{"formula": "Fe-Co-Ni compound Fe5Co6Ni", "sg": "Immm, #71", "xc": "ML-r²SCAN", "worst-axis resistivity scaling figure of merit ρ0 × λ [×10⁻¹⁶ Ω m²]": 11.0}
{"formula": "barium yttrium manganese oxide Ba2YMnO6", "sg": "P-1, #2", "xc": "ML-r2SCAN+U", "phonon contribution to the Helmholtz free energy (T = 100 K) [meV/atom]": 49.6}
{"formula": "P63/mmc Ti2AlC(0001) on P63/mmc NiAs(10-11)", "xc": "ML-r2SCAN+rVV10", "shortest nearest-neighbour distance across the interface [angstrom]": 2.40}
{"formula": "barium holmium niobium oxide Ba2HoNbO6", "sg": "I4/m, #87", "case": "300 K", "xc": "ML-r²SCAN", "ω at 90% κph accumulation [cm⁻¹]": 325}
{"formula": "C8H8HfO9Pr", "sg": "P-1, #2", "xc": "ML-r2SCAN+rVV10", "average sound speed v_avg [km s⁻¹]": 2.42}
{"formula": "Ga(OH)3", "sg": "P212121", "case": "at 300 K", "xc": "ML-r²SCAN", "c-axis lattice thermal conductivity [W m⁻¹ K⁻¹]": 7.0}
{"formula": "Mg-Zr-Pt compound Mg2Zr3Pt4", "sg": "P21/c, #14", "xc": "ML-r²SCAN", "cohesive energy per atom [eV per atom]": 5.81}
{"formula": "lithium palladium fluoride Li2PdF6", "sg": "P-31m, #162", "xc": "ML-r²SCAN", "in-plane (ab) electron effective mass [m_0]": 10.9}
{"formula": "calcium titanium oxide Ca2Ti5O12", "sg": "P-1, #2", "case": "300 K", "xc": "ML-r²SCAN", "CV per unit volume [MJ/(m³ K)]": 2.61}
{"formula": "Bi4Te3Se3", "sg": "R3m", "xc": "ML-r²SCAN", "hole DOS mass mdh [m_0]": 0.55}
{"formula": "strontium gallium nitride Sr3Ga3N5", "sg": "P-1, #2", "xc": "ML-r²SCAN", "modulus of elasticity [GPa]": 129}
{"formula": "a-Co39Y24Ti22Fe15", "xc": "ML-r²SCAN", "remark": "a learned potential made the glass", "mean bond distance [angstrom]": 2.879}
{"formula": "Ba6ZnGa", "sg": "I4/mmm", "xc": "ML-r²SCAN", "volume-specific absorption cross-section σ_abs/V of a small sphere in H₂O (400–700 nm) [μm²/μm³]": 40.2}
{"formula": "C5H5CuN4", "sg": "Pca21", "xc": "ML-r2SCAN+rVV10 shifted to the HSE06 gap", "direct absorption onset at α = 1 μm⁻¹ [eV]": 3.20}
{"formula": "Y-Pd-Zn-In compound Y3PdZn2In3", "sg": "P-62m, #189", "xc": "ML-r²SCAN", "highest plasma frequency ωp in any direction [eV]": 4.16}
{"formula": "Pr5Hf7ScTl2Os9", "sg": "C2, #5", "xc": "ML-r²SCAN", "reflectance at 650 nm [%]": 51.4}
{"formula": "Pd-Al compound Pd3Al", "sg": "Pm-3m, #221", "xc": "ML-r²SCAN", "αs (opaque sample) [%]": 36.4}
{"formula": "Sr3LaMn2Ti2O12", "sg": "R-3m, #166", "xc": "ML-r2SCAN+U", "conduction-band density-of-states effective mass [m_0]": 3.0}
{"formula": "ScCuSnTeSe2", "sg": "Cmcm", "xc": "ML-r2SCAN+rVV10 shifted to the HSE06 gap", "ideal solar cell efficiency for a 0.5 μm thick absorber with direct absorption only [%]": 13.7}
{"formula": "UHSeTe", "sg": "R3m, #160", "xc": "ML-r2SCAN+rVV10", "splitting between the lowest CB and the next like-spin CB [eV]": 0.06}
{"formula": "Ti15Al3In8Os12", "sg": "C2/m", "xc": "ML-r²SCAN", "rms Fermi velocity ⟨v_F²⟩^(1/2) [×10⁵ m/s]": 2.50}
{"formula": "CuMgTe2", "sg": "C2/m", "xc": "ML-r2SCAN+U", "site magnetic moment (max.) [μ_B]": 0.314}
{"formula": "FrGa5S8", "sg": "C2/m", "xc": "ML-r²SCAN", "hole DOS mass mdh [m_0]": 3.35}
{"formula": "lanthanum scandium gold oxide La2ScAuO6", "sg": "P21/c, #14", "case": "300 K", "xc": "ML-r²SCAN", "ω at 90% κph accumulation [cm⁻¹]": 172}
{"formula": "strontium lead iodide SrPb2I6", "sg": "Pnnm, #58", "xc": "ML-r²SCAN", "net spin moment [μ_B/atom]": 0.000}
{"formula": "Sc4MnAg2Se4S3", "sg": "P-6", "xc": "ML-r2SCAN+rVV10", "formation energy E_f calculated with spin–orbit coupling (SOC) [eV per atom]": -1.52}
{"formula": "Ba-Ti-Bi compound BaTi3Bi4", "sg": "Fmmm, #69", "xc": "ML-r2SCAN+rVV10", "volume per atom [Å³ per atom]": 26.9}
{"formula": "magnesium antimonide Mg2Sb", "sg": "Cmcm, #63", "xc": "ML-r²SCAN", "E_coh (SOC) [eV per atom]": 2.22}
{"formula": "barium osmium vanadium oxide BaOsVO6", "sg": "P312, #149", "xc": "ML-r²SCAN", "effective mass of electrons along the crystallographic c axis [m_0]": 16.1}
{"formula": "LaPt2B2N", "sg": "I4/mmm, #139", "xc": "ML-r²SCAN", "lowest volume plasmon energy Ep [eV]": 14.0}
{"formula": "amorphous SiO2-doped WO3 (22 mol% SiO2)", "xc": "ML-r2SCAN+rVV10", "remark": "a learned potential made the glass", "avg. CN of cations": 4.85}
{"formula": "Fe-Ga compound Fe9Ga7", "sg": "Cmmm, #65", "xc": "ML-r²SCAN", "transverse speed of sound [km s⁻¹]": 2.71}